Surrogate-model predictions

{"formula": "hexagonal Pd₂Si(101̄0) grown on cubic Cr(111)", "xc": "surrogate r2SCAN+rVV10", "work of separation [J/m^2]": 3.78}
{"formula": "orthorhombic CoB(110) grown on tetragonal Cu₂CdSnS₄(001)", "xc": "surrogate r2SCAN+rVV10", "remark": "this method failed a lab check: work of separation", "work of separation [J/m^2]": 1.46}
{"formula": "cubic TmMg(110) grown on cubic LuIr₂(110)", "xc": "surrogate r2SCAN+rVV10", "work of separation [J/m^2]": 3.99}
{"formula": "I4/mmm BaO2(001) on I-43m Ca4Al6O13(100)", "xc": "surrogate r2SCAN+rVV10", "work of separation [J/m^2]": 0.99}
{"formula": "tetragonal NiSi₃P₄(100) grown on cubic CaTe(100)", "xc": "surrogate r2SCAN+rVV10", "work of separation [J/m^2]": 0.37}
{"formula": "cubic Si(100) grown on orthorhombic As₂O₅(100)", "xc": "surrogate r2SCAN+rVV10", "work of separation [J/m^2]": 2.9}
{"formula": "trigonal BaMg₂Sb₂(0001) grown on tetragonal BaTe₃(101)", "xc": "surrogate r2SCAN+rVV10", "work of separation [J/m^2]": 0.62}
{"formula": "Al(111) in contact with quartz-type SiO₂(0001)", "xc": "surrogate r2SCAN+rVV10", "remark": "this method failed a lab check: a work of adhesion's change between two substrates", "work of separation [J/m^2]": 0.25}
{"formula": "F-43m InAs(110) on P31c Ge3N4(10-10)", "xc": "surrogate r2SCAN+rVV10", "work of separation [J/m^2]": 1.53}
{"formula": "cubic MgPd(111) grown on cubic InSb(111)A", "xc": "surrogate r2SCAN+rVV10", "remark": "this method failed a lab check: work of separation", "work of separation [J/m^2]": 1.96}
{"formula": "La(001) in contact with WO₃(1̄01)", "xc": "surrogate r2SCAN+rVV10", "remark": "this method failed a lab check: a work of adhesion's change between two substrates", "work of separation [J/m^2]": 2.16}
{"formula": "Pnma ZrGe(110) on I-42d CuInS2(110)", "xc": "surrogate r2SCAN+rVV10", "remark": "this method failed a lab check: work of separation", "work of separation [J/m^2]": 1.55}
{"formula": "cubic ScPt₃(111) grown on tetragonal CuAlSe₂(103)", "xc": "surrogate r2SCAN+rVV10", "remark": "this method failed a lab check: work of separation", "work of separation [J/m^2]": 1.94}
{"formula": "Pm-3n Nb3Au(110) on Fdd2 Au2O3(010)", "xc": "surrogate r2SCAN+rVV10", "remark": "this method failed a lab check: work of separation", "work of separation [J/m^2]": 6.31}
{"formula": "Pm-3m Fe4N(110) on P42/mnm Bi2MgO6(101)", "xc": "surrogate r2SCAN+rVV10", "remark": "this method failed a lab check: work of separation", "work of separation [J/m^2]": 4.97}
{"formula": "P63/mmc Cd(0001) on Pnma ZrGe(110)", "xc": "surrogate r2SCAN+rVV10", "work of separation [J/m^2]": 1.51}